ML estimates for real and hypothetical materials (not calculations).

Calculations on Cs3KBe4Cr4S12 [P1, triclinic] with ML-r2SCAN+rVV10 yield a predicted bandgap of 1.25 eV. With ML-r²SCAN, we obtain for Li8Ag2Br5Cl5 [C222, orthorhombic] a predicted bandgap of 3.63 eV. Calculations on Zn3Ge3N4 [Pc, monoclinic] with ML-r²SCAN yield a predicted bandgap of 0.00 eV. Calculations on Li6Sc3PdPt5 [Pmmm, orthorhombic] with ML-r²SCAN yield a predicted bandgap of 0.00 eV. Calculations on MgIrAgZn [F-43m, cubic] with ML-r²SCAN yield a predicted bandgap of 0.00 eV. With ML-r²SCAN, we obtain for NbAg6Au6 [Immm, orthorhombic] a predicted bandgap of 0.00 eV. Calculations on K4PtO4 [I4/m, tetragonal] with ML-r²SCAN yield a predicted bandgap of 0.32 eV. With ML-r²SCAN, we obtain for Sr2PdH4 [P2, monoclinic] a predicted bandgap of 1.54 eV. With ML-r2SCAN+rVV10, we obtain for Ca2YPt2 [R-3] a predicted bandgap of 0.00 eV. With ML-r²SCAN, we obtain for Hf2ZrCo9 [R-3m, rhombohedral] a predicted bandgap of 0.00 eV. Calculations on CrRu2Pt [P4/mmm, tetragonal] with ML-r²SCAN yield a predicted bandgap of 0.00 eV. Calculations on Fe5Pt6Sb [Cmmm, orthorhombic] with ML-r²SCAN yield a predicted bandgap of 0.00 eV. Calculations on Y4GeTe5 [C2/m] with ML-r2SCAN+rVV10 yield a predicted bandgap of 0.00 eV. With ML-r2SCAN+rVV10, we obtain for Rh3PtIn4 [Im-3m, cubic] a predicted bandgap of 0.00 eV. Calculations on Ge3TiO8 [R-3m, rhombohedral] with ML-r²SCAN yield a predicted bandgap of 2.76 eV. With ML-r²SCAN, we obtain for Ra2GeAu6S6 [P21, monoclinic] a predicted bandgap of 1.86 eV.